Predictions of a model fitted to DFT for possibly hypothetical materials (not first-principles results):

With ML-r2SCAN, we obtain for Rh6Pt4Ir5In5 in P-3m1 a 13 component of the elastic stiffness tensor in Voigt notation of 153 GPa.
With ML-r2SCAN, we obtain for Ru2Mn2P in R-3m a 13 component of the elastic stiffness tensor in Voigt notation of 109 GPa.
With ML-r²SCAN+U, we obtain for AcTa2Si2IrO9 in I-4 a 13 component of the elastic stiffness tensor in Voigt notation of 133 GPa.
Calculations on silver(I) tungstate in Pnma with ML-r2SCAN yield a 13 component of the elastic stiffness tensor in Voigt notation of 54 GPa.
Calculations on Al10Co2Sc in Cmcm with ML-r2SCAN yield a 13 component of the elastic stiffness tensor in Voigt notation of 64 GPa.
With ML-r2SCAN, we obtain for PtCoLa4 in C2/m a 13 component of the elastic stiffness tensor in Voigt notation of 20 GPa.
With ML-r²SCAN+rVV10, we obtain for RuTeS4 in R3m a 13 component of the elastic stiffness tensor in Voigt notation of 15 GPa.
Calculations on Au8Sc2Zr4CaSr in R3m with ML-r2SCAN yield a 13 component of the elastic stiffness tensor in Voigt notation of 69 GPa.
Calculations on YB2O4Cl in P-1 with ML-r²SCAN+U yield a 13 component of the elastic stiffness tensor in Voigt notation of 37 GPa.
With ML-r2SCAN, we obtain for SnFeGd in Pnma a 13 component of the elastic stiffness tensor in Voigt notation of 45 GPa.
Calculations on B2SbIrSeS3 in Pca21 with ML-r²SCAN and HSE06 yield a 13 component of the elastic stiffness tensor in Voigt notation of 49 GPa.
With ML-r2SCAN, we obtain for Pd4Nb4B7 in I4/mmm a 13 component of the elastic stiffness tensor in Voigt notation of 168 GPa.
With ML-r2SCAN, we obtain for TaMg4Cu6AsO12 in C2/m a 13 component of the elastic stiffness tensor in Voigt notation of 87 GPa.
Calculations on LuAgS2 in P6_3/mmc with ML-r2SCAN yield a 13 component of the elastic stiffness tensor in Voigt notation of 44 GPa.
Calculations on Pd5BaSe8 in C2/m with ML-r2SCAN yield a 13 component of the elastic stiffness tensor in Voigt notation of 48 GPa.
Calculations on ScGaZr in P2/m with ML-r2SCAN yield a 13 component of the elastic stiffness tensor in Voigt notation of 55 GPa.